Estimates, from a fitted model

Columns: ML-estimated bulk modulus [GPa]; ML-estimated point of fusion [K]; ML-estimated volume per atom [Å³]; ML-estimated formation enthalpy [eV atom⁻¹]; ML-estimated hardness [GPa]
tetragonal potassium aluminum silicide (KAlSi) (P4/nmm) is 35 1100 25.3 -0.21 2.79
trititanium tetranitride is 250 2200 9.56 -1.55 18.3
Hf₀.₉₂Si₀.₀₈C₀.₉₇ is 240 3700 12.76 -1.01 24.3
Zn(ClO₃)₂ is 21 470 14.31 -0.42 1.87
tin bismuth sulfide (SnBiS) is 35 840 27.9 -0.32 0.74
Dy2BaAl2O7 is 160 2100 12.15 -3.66 11.0
Ho₂Ge₄P₆C is 64 1200 19.76 -0.49 6.1
LaPH6NO5 is 39 790 10.21 -1.71 1.86
Ba₇Ni₆Br₃F₂₃ is 56 1400 15.99 -3.13 2.32
Fe1.1Mg0.9SiO4 is 140 1700 10.37 -2.67 8.6
cubic Au₂S₀.₄O₀.₆ (Pn-3m) is 64 1000 19.85 -0.05 1.09
europium palladium indium boride (EuPd₃In₀.₀₉₆B₀.₃₈₄) is 130 1500 16.75 -0.70 3.78
CeMnIn5 is 66 1200 23.6 -0.31 1.97
Ag₃Te₂Pt is 66 1000 21.9 -0.17 0.88
P63/mmc Lu0.85Yb0.15 is 39 1500 31.5 -0.05 0.75
intermetallic EuSn₄Ir₂ is 110 1600 22.0 -0.55 4.40